{"formula": "a-In2O3–La2O3 (94 mol% In2O3, 6 mol% La2O3)", "xc": "ML-r²SCAN+rVV10", "remark": "a learned potential made the glass", "Young's modulus [GPa]": 106}
{"formula": "Sc4SbTeBr4", "sg": "P2_1/m", "case": "(10-1) surface", "xc": "ML-DFT-r2SCAN", "E_vac − EF [eV]": 3.75}
{"formula": "Hf4CuSi4 on GaN(0001)", "xc": "ML-r²SCAN with HSE06 band edges", "remark": "this method failed a lab check", "ΦBn [eV]": 0.33}
{"formula": "Ba5IrIn", "sg": "C2/c", "case": "(11-1) surface", "xc": "ML-DFT-r2SCAN", "surface energy σ [J m-2]": 0.34}
{"formula": "SrMoO4(112) with a Mo(110) overlayer", "xc": "ML-r²SCAN+rVV10 with HSE06 band edges", "ΦBn [eV]": 0.79}
{"formula": "Dy3PbB", "sg": "Pm-3m", "xc": "ML-DFT-PBEsol", "shear modulus [GPa]": 55}
{"formula": "CaNiIr2", "sg": "P-3", "xc": "ML-DFT-r2SCAN", "plasma energy ħω_p [eV]": 2.79}
{"formula": "AlTaO4", "sg": "C2/m", "case": "point defect F_O", "xc": "ML-DFT-HSE06", "remark": "further charges may be stable", "trap level Et − Ev (0/+) [eV]": 4.79}